Surrogate-model predictions

Within estimated r2SCAN+rVV10, Hf (0001)/Ni3S2 (10-11) is found to have a work of separation of 3.66 J/m2. Within estimated r2SCAN+rVV10, LaH2 (111)/A15 W (111) is found to have a work of separation of 3.17 J/m2. TiRu (111)/tetragonal PbTiO3 (100) was studied in estimated r2SCAN+rVV10 (remark: this method failed a lab check: work of separation), where its work of separation equals 2.7 J/m2. Bi2Se3 (0001)/BeSe (110) was studied in estimated r2SCAN+rVV10, where its work of separation equals 0.21 J/m2. TmAu (110)/Pb3O4 (100) was studied in estimated r2SCAN+rVV10 (remark: this method failed a lab check: work of separation), where its work of separation equals 3.21 J/m2. MgCu2 (110)/Co2FeAl (110) was studied in estimated r2SCAN+rVV10, where its work of separation equals 3.18 J/m2. Ir3Ge7 (100)/MoB (001) was studied in estimated r2SCAN+rVV10, where its work of separation equals 2.54 J/m2. Cu6Sn5 (110)/LiI (100) was studied in estimated r2SCAN+rVV10 (remark: this method failed a lab check: work of separation), where its work of separation equals 0.41 J/m2. I4/mcm Ta5Si3(211) on Pm-3m TbZn(110) was studied in estimated r2SCAN+rVV10, where its work of separation equals 3.02 J/m2. NiSb (10-11)/ZnO (0001)A was studied in estimated r2SCAN+rVV10 (remark: this method failed a lab check: work of separation), where its work of separation equals 1.56 J/m2. Within estimated r2SCAN+rVV10, Zr2InN (10-10)/ε-GaSe (0001) (remark: this method failed a lab check: work of separation) is found to have a work of separation of 0.62 J/m2. HoTl (111)/NbPd3 (001) was studied in estimated r2SCAN+rVV10, where its work of separation equals 3.3 J/m2.